Machine-learning estimates, not calculations

crystal & method & remark & work of separation [J/m²] \\
\hline
Y$_{3}$Ge$_{5}$(011) [Fdd2]/Nb$_{2}$C(011) [Pnma] stack & ML-predicted r2SCAN+rVV10 & - & 2.9 \\
Ru$_{5}$Si$_{3}$(110) [Pbam]/NbIr$_{3}$(110) [Pm$\bar{3}$m] stack & ML-predicted r2SCAN+rVV10 & - & 5.74 \\
P4/nmm ZrS(001) on I-42d CuBS2(101) & ML-predicted r2SCAN+rVV10 & this method failed a lab check: work of separation & 0.65 \\
I-42m V3S(110) on I4/mcm CoSn2(110) & ML-predicted r2SCAN+rVV10 & - & 2.19 \\
Re(0001) in contact with CaTiO$_{3}$(100) & ML-predicted r2SCAN+rVV10 & this method failed a lab check: a work of adhesion's change between two substrates & 1.49 \\
HgIn(01$\bar{1}$2) [R$\bar{3}$m]/ZrC(100) [Fm$\bar{3}$m] stack & ML-predicted r2SCAN+rVV10 & - & 1.43 \\
I4/mmm TiH2(101) on R-3 ScCl3(0001) & ML-predicted r2SCAN+rVV10 & this method failed a lab check: work of separation & 0.25 \\
Cu$_{3}$TaSe$_{4}$(110) [P$\bar{4}$3m]/CaSnO$_{3}$(10$\bar{1}$4) [R$\bar{3}$] stack & ML-predicted r2SCAN+rVV10 & - & 0.99 \\
Ac(100) [Fm$\bar{3}$m]/ZrSi(010) [Cmcm] stack & ML-predicted r2SCAN+rVV10 & - & 1.98 \\
F-43m GaAs(111)B on Fd-3m Ge(111) & ML-predicted r2SCAN+rVV10 & - & 1.62 \\
YbHg(110) [Pm$\bar{3}$m]/Cu$_{3}$Al(100) [Pmmn] stack & ML-predicted r2SCAN+rVV10 & - & 2.39 \\
Fd-3m LiGa(111) on P6/mmm YSi2(10-11) & ML-predicted r2SCAN+rVV10 & - & 1.17 \\
V(110) in contact with PtSi(011) & ML-predicted r2SCAN+rVV10 & this method has passed no lab check, and failed one on pairs that react & 3.99 \\
Bi$_{2}$O$_{2}$Se(103) [I4/mmm]/KZnF$_{3}$(110) [Pm$\bar{3}$m] stack & ML-predicted r2SCAN+rVV10 & - & 0.65 \\
TiN(001) in contact with diamond-type C(110) & ML-predicted r2SCAN+rVV10 & this method failed its lab check & 2.77 \\
R-3m Bi3Se4(0001) on R-3m Bi(01-12) & ML-predicted r2SCAN+rVV10 & - & 0.28 \\
P-6m2 MoP(0001) on R-3m MgB9N(0001) & ML-predicted r2SCAN+rVV10 & this method failed a lab check: work of separation & 4.22 \\
Ge(100) [Fd$\bar{3}$m]/AlO$_{2}$H(100) [Pnma] stack & ML-predicted r2SCAN+rVV10 & - & 0.52 \\
La(111) on C-ended Ti3AlC(001) (antiperovskite structure) & ML-predicted r2SCAN+rVV10 & this method has passed no lab check, and failed one on pairs that react & 2.3 \\
FeNi$_{3}$(110) [Pm$\bar{3}$m]/Th$_{2}$N$_{2}$Te(103) [I4/mmm] stack & ML-predicted r2SCAN+rVV10 & this method failed a lab check: work of separation & 1.97 \\
InTe(111) [Fm$\bar{3}$m]/GaSe(0001) [P6$_{3}$/mmc] stack & ML-predicted r2SCAN+rVV10 & this method failed a lab check: work of separation & 0.25 \\
MnPd(110) [P4/mmm]/ZnSe(110) [F$\bar{4}$3m] stack & ML-predicted r2SCAN+rVV10 & this method failed a lab check: work of separation & 1.3 \\
Im-3 IrAs3(110) on Pm-3m BaSnO3(110) & ML-predicted r2SCAN+rVV10 & - & 1.76 \\
Mo$_{2}$B(101) [I4/mcm]/NbP(103) [I4$_{1}$md] stack & ML-predicted r2SCAN+rVV10 & - & 3.65 \\